Surrogate-model predictions

hexagonal La2O3, bromine–vacancy pair moving on the oxygen sublattice, 1+ charge state by ML-HSE06 => migration barrier 2.96 eV
HfZrO4 (Pc), complex formed by substitutional strontium on the zirconium site and interstitial sodium, an ordered alloy by ML-predicted HSE06 => binding energy (positive if they attract) (Fermi level at mid-gap) 0.49 eV